ML estimates for materials that may not exist

crystal, space group, system, functional, remark, result
"tin dioxide (110) [P4_2/mnm]/TmGaP2(100) [P-4m2] [zincblende (110)] stack, coincidence cell 3", -, -, ML-r2SCAN+rVV10, this method failed a lab check, work of separation W_sep 1.81 J/m2
Co13Y3, Amm2, -, ML-r²SCAN, -, predicted bandgap 0.00 eV
MgCdTe2, Amm2, -, ML-r²SCAN, -, CBM effective mass 0.195 m_0
SnIr3, Cmc2_1, -, ML-PBEsol, -, ΔEf -0.01 eV per atom
Mg5Sn10B2PRh18, R3m, -, ML-r²SCAN, -, bulk modulus B 165 GPa
ordered Mg0.5Zn0.5O, R-3m, at 300 K, ML-r²SCAN, -, kL (no isotope scattering) 11.6 W/mK
AlNdSrO4, I4mm, -, ML-r2SCAN+rVV10, 4f levels left out, predicted bandgap 3.68 eV
BaS2F10, C2/c, -, ML-HSE06, -, electronic part of the relative permittivity (εel) 2.21
Ga4CuIr5, P-3, -, ML-r²SCAN, -, predicted bandgap 0.00 eV
LiMg2TiSiAgTe6, P-1, -, ML-r2SCAN+rVV10, -, CBM effective mass 1.45 m_0
Pd2RhMg4, Cmmm, -, ML-r²SCAN, -, ΔEf -0.51 eV per atom
Cr5AgS8, Cm, "(100) facet, from the bulk band edges", ML-r²SCAN, -, IP 5.49 eV
SrVO2(SeO3)F, Pbca, Ni on V's site, ML-r2SCAN with HSE06 band edges, further charges may be stable, acceptor level (0/-) above Ev 2.66 eV
ZnAl10O16, R3m, Li on Zn's site, ML-HSE06, further charges may be stable, acceptor level (0/-) above Ev 0.67 eV
lead(001)/lanthanum scandate (001) interface, -, -, ML-r2SCAN+rVV10, this method failed a lab check, work of separation W_sep 0.53 J/m2
ordered Zn0.5Cd0.5Te, P3m1, Te on the Cd site, ML-r2SCAN+rVV10 with HSE06 band edges, further charges may be stable, donor level (+/0) above Ev 0.38 eV